Machine-learning estimates, not calculations

At the ML-predicted r²SCAN+rVV10 level, Pm-3m NbIr3(110) on P-4m2 AlInP2(100) [zincblende (110)] (remark: this method failed a lab check: work of separation) shows a work of separation of 4 J/m².
At the ML-predicted r²SCAN+rVV10 level, Pm-3n Mo3Ge(110) on P63/mmc Zn(0001) shows a work of separation of 3.93 J/m².
According to ML-predicted r²SCAN+rVV10, an YP(100) [Fm$\bar{3}$m]/PdCu$_{3}$(110) [Pm$\bar{3}$m] stack has a work of separation of 2.12 J/m².
According to ML-predicted r²SCAN+rVV10, a Sc$_{2}$C(0001) [P$\bar{3}$m1]/YB$_{2}$(10$\bar{1}$1) [P6/mmm] stack has a work of separation of 2.44 J/m².
At the ML-predicted r²SCAN+rVV10 level, a ZnSnF$_{6}$(01$\bar{1}$2) [R$\bar{3}$]/ZrO$_{2}$(100) [P4$_{2}$/nmc] stack shows a work of separation of 0.8 J/m².
At the ML-predicted r²SCAN+rVV10 level, an YB$_{6}$(110) [Pm$\bar{3}$m]/VB$_{2}$(10$\bar{1}$2) [P6/mmm] stack shows a work of separation of 3.73 J/m².
At the ML-predicted r²SCAN+rVV10 level, a Ti$_{2}$GaC(0001) [P6$_{3}$/mmc]/CuS(0001) [P6$_{3}$/mmc] stack shows a work of separation of 4.91 J/m².
At the ML-predicted r²SCAN+rVV10 level, a ScSi(010) [Cmcm]/Cu$_{2}$SnS$_{3}$(010) [Cc] stack (remark: this method failed a lab check: work of separation) shows a work of separation of 2.05 J/m².
At the ML-predicted r²SCAN+rVV10 level, Tl(0001) on Ta-ended TaN(10−11) (tungsten carbide structure) (remark: this method has passed no lab check, and failed one on pairs that react) shows a work of separation of 2.11 J/m².
At the ML-predicted r²SCAN+rVV10 level, the TiAl-terminated Ti$_{3}$AlC(001)/TiAl(101) interface (remark: this method has passed no lab check, and failed one on pairs that react) shows a work of separation of 3.11 J/m².
According to ML-predicted r²SCAN+rVV10, the tetragonal NbPd3(101)/orthorhombic LaCrO3(110) interface (remark: this method failed a lab check: work of separation) has a work of separation of 2.77 J/m².
According to ML-predicted r²SCAN+rVV10, TiN(001) on Pb-ended PbTiO3(100) (tetragonal perovskite structure) (remark: this method failed a lab check: a work of adhesion's change between two substrates) has a work of separation of 0.66 J/m².